Estimated by a model fitted to DFT

According to estimated HSE06, F on O's site next to interstitial Cl in beta-Ga2O3 [C2/m] (remark: shallow levels aren't counted) has a (2+/1+) thermodynamic transition level above the valence band edge of 2.27 eV.
At the surrogate HSE06 level, the (Sb_Al + Zn_Al) complex in AlN (remark: shallow levels aren't counted) shows a (1+/1−) thermodynamic transition level above the valence band edge of 4.09 eV.